{"formula": "SnNaLa3S7", "sg": "#139", "case": "300 K", "xc": "ML-r2SCAN", "isotopically pure lattice thermal conductivity [W m-1 K-1]": 1.39}
{"formula": "GaN(10-10) covered by FePt", "xc": "ML-r2SCAN", "interfacial energy [J m-2]": 2.33}
{"formula": "AuAgI4", "sg": "#14", "xc": "ML-r2SCAN+D4", "shear modulus μ [GPa]": 7.6}
{"formula": "takedaite (tricalcium diborate)", "case": "Ti_Ca center", "xc": "ML-DD-RSH-CAM", "remark": "further charges may be stable", "(0/-1) acceptor level above the valence band [eV]": 7.36}
{"formula": "1L-MoSi2N4 contacted by Co(0001)", "xc": "ML-r2SCAN+rVV10", "unrelaxed interfacial cleavage energy [J m-2]": 0.46}
{"formula": "Pt11Sn3Ga6La5", "sg": "#215", "case": "Vac_Sn× center, μ_Sn at the Sn-rich limit", "xc": "ML-r2SCAN", "E_form [eV]": 1.74}
{"formula": "Al0.75Ga0.25As0.5625Sb0.4375/In0.25Al0.75As0.375Sb0.625, pseudomorphic on InP(001)", "xc": "ML-HSE06+SOC", "remark": "this method failed a lab check", "VBM of Al0.75Ga0.25As0.5625Sb0.4375 relative to In0.25Al0.75As0.375Sb0.625 [eV]": -0.29}
{"formula": "Sr3SbO6", "sg": "C2/m", "xc": "ML-r2SCAN", "free-carrier plasma frequency [eV]": 0.67}
{"formula": "Sb52Ge41Sn7 glass", "xc": "ML-r2SCAN+rVV10", "remark": "a learned potential made the glass", "E-modulus [GPa]": 45.7}
{"formula": "ScN deposited on HfO2", "xc": "ML-r2SCAN", "remark": "a learned potential made the glass; this method failed a lab check", "effective work function of the metal on the dielectric [eV]": 3.95}
{"formula": "Si1−xSnx (x = 0.0625)/Si1−xGex (x = 0.28125), pseudomorphic on Si(110)", "xc": "ML-HSE06+SOC", "remark": "this method failed a lab check", "CBM of Si0.71875Ge0.28125 relative to Si0.9375Sn0.0625 [eV]": 0.14}
{"formula": "W3Sr deposited on HfO2, with 4.5 O/nm² at the interface", "xc": "ML-r2SCAN", "remark": "a learned potential made the glass", "work of separation with slabs frozen at the interface geometry [J m-2]": 2.64}
{"formula": "Ga7Cu4La3", "sg": "#62", "xc": "ML-r2SCAN", "free-carrier plasma frequency [eV]": 2.67}
{"formula": "thulium orthoniobate (TmNbO4)", "sg": "#88", "case": "Nb_i center", "xc": "ML-r2SCAN with HSE06 band edges", "remark": "further charges may be stable; 4f levels left out", "(0/-1) acceptor level above the valence band [eV]": 4.54}
{"formula": "ZnMgS2", "sg": "#63", "xc": "ML-HSEsol", "ε∞": 4.38}
{"formula": "LaScO3/SrHfO3, pseudomorphic on NaTaO3(001)", "xc": "an ML model of a dielectric-dependent hybrid+SOC", "remark": "this method failed a lab check", "VBM of LaScO3 relative to SrHfO3 [eV]": 0.54}
{"formula": "Rb10MgSc8GeSe20", "sg": "P2/m", "xc": "ML-HSE06", "predicted band gap Eg [eV]": 0.96}
{"formula": "ScBa2O3F", "sg": "#129", "case": "Vac_O center", "xc": "ML-r2SCAN with HSE06 band edges", "remark": "further charges may be stable", "(+1/0) donor level above the valence band [eV]": 3.80}
{"formula": "Rb2K2RuO4", "sg": "C2/m", "xc": "ML-r2SCAN", "predicted band gap Eg [eV]": 0.79}
{"formula": "AlP(110) covered by TiAl3", "xc": "ML-r2SCAN with HSE06 band edges", "remark": "this method failed a lab check", "Schottky barrier height for electrons [eV]": 0.55}
{"formula": "amorphous As26Ge8S66", "xc": "ML-r2SCAN+D3", "remark": "a learned potential made the glass", "ΔE_form [eV atom⁻¹]": -0.10}
{"formula": "germanium (Ge)", "sg": "#12", "case": "dilute Cu impurity", "xc": "ML-r2SCAN+rVV10", "solution energy relative to the elemental solute [eV]": 1.00}
{"formula": "Te70Sb25In5 glass", "xc": "ML-r2SCAN+rVV10", "remark": "a learned potential made the glass", "ρ [g/cc]": 5.87}
{"formula": "Rh3Hf2Sb", "sg": "#166", "xc": "ML-r2SCAN", "free-carrier plasma frequency [eV]": 4.31}
{"formula": "Al2O3-SiO2-Ga2O3-K2O glass (molar ratio 23.4:43.8:16.4:16.4)", "xc": "ML-r2SCAN+rVV10", "remark": "a learned potential made the glass", "ρ [g/cc]": 2.81}
{"formula": "Ba3Al2N4", "sg": "Pnma", "case": "N vacancy, in the growth that favours it most", "xc": "ML-r2SCAN with HSE06 band edges", "remark": "further charges may be stable", "defect formation enthalpy with the Fermi energy at midgap [eV]": 0.77}
{"formula": "Si0.51La0.49O1.11N0.43 glass", "xc": "an ML model of a learned potential", "ρ [g/cc]": 4.80}
{"formula": "SrxCa1−xSnO3 (x = 0.5)/KNbO3, pseudomorphic on Ba0.5Sr0.5Sn0.25Ge0.75O3(001)", "xc": "an ML model of a dielectric-dependent hybrid+SOC", "remark": "this method failed a lab check", "VBM of Sr0.5Ca0.5SnO3 relative to KNbO3 [eV]": -0.63}
{"formula": "Mn2HfO6", "sg": "P-31m", "xc": "ML-r2SCAN+U and HSE06", "ε∞": 6.19}
{"formula": "Sr3P4", "sg": "#43", "case": "Si_P center", "xc": "ML-r2SCAN+rVV10 with HSE06 band edges", "remark": "further charges may be stable", "(+1/0) donor level above the valence band [eV]": 0.37}
{"formula": "TiO2-WO3-GeO2 glass (molar ratio 75:23:2)", "xc": "ML-r2SCAN+rVV10", "remark": "a learned potential made the glass", "per-atom formation energy [eV atom⁻¹]": -2.95}
{"formula": "Al8AsO32P7", "sg": "#1", "xc": "ML-r2SCAN+U", "predicted band gap Eg [eV]": 5.04}